Values estimated by a neural network for possibly hypothetical materials (not first-principles results):

formula & space group & method & VB1–VB2 splitting [eV] \\
\hline
monoclinic AlTaS$_4$ & C2/c & ML-r2SCAN+rVV10 & 0.177 \\
Na5AuAs2 & P63/mmc & ML-r2SCAN & 0.001 \\
AgSO4 & C2/c & ML-r2SCAN & 0.007 \\
orthorhombic NaAgBi$_2$As$_8$S$_{12}$O$_{12}$ & P2$_1$2$_1$2$_1$ & ML-r2SCAN & 0.000 \\
Cs2Hf3Cd2NF15 & Cm & ML-r2SCAN & 0.170 \\
rhombohedral Cs$_2$Pt(BO$_3$)$_2$ & R$\bar{3}$m & ML-r2SCAN+rVV10 & 0.206 \\
monoclinic Sb$_2$As$_4$PtSeS$_{10}$ & Cc & ML-r2SCAN+rVV10 & 0.033 \\
triclinic Na$_2$Mn$_2$BiSe$_2$S & P$\bar{1}$ & ML-r2SCAN & 0.195 \\
orthorhombic AgBiAsS$_2$ & Cmc2$_1$ & ML-r2SCAN & 0.093 \\
C8H20Br3NPd & Immm & ML-r2SCAN+rVV10 & 0.024 \\
monoclinic Cs$_2$RbTbCl$_6$ & C2/m & ML-r2SCAN+rVV10 & 0.003 \\
La4IrRuO10 & P-1 & ML-r2SCAN & 0.248 \\
monoclinic LiTi2Sn2AtRu4 & Cm & ML-r2SCAN & 0.036 \\
orthorhombic C$_{20}$H$_{18}$S$_2$ & Cmc2$_1$ & ML-r2SCAN+rVV10 & 0.001 \\
rhombohedral CsTlB$_2$F$_8$ & R$\bar{3}$ & ML-r2SCAN+rVV10 & 1.178 \\
RbAtCl4 & I4/mcm & ML-r2SCAN+rVV10 & 0.001 \\
BaMgGeS4 & P21/m & ML-r2SCAN+rVV10 & 0.317 \\
monoclinic NH$_4$PO$_2$ & P2$_1$/c & ML-r2SCAN+rVV10 & 0.000 \\
monoclinic SrBi$_2$F$_8$ & C2/m & ML-r2SCAN & 0.325 \\
orthorhombic Ba$_2$GeS$_4$ & Ama2 & ML-r2SCAN+rVV10 & 0.006 \\
monoclinic Ba$_3$In$_2$P$_4$ & C2/c & ML-r2SCAN+rVV10 & 0.249 \\
rhombohedral RbScS$_2$ & R$\bar{3}$m & ML-r2SCAN+rVV10 & 0.000 \\
monoclinic K$_3$CsMg$_2$Sn$_2$ & Pm & ML-r2SCAN & 0.294 \\
Li2Mg6Ga3AgO12 & P21 & ML-r2SCAN & 0.017 \\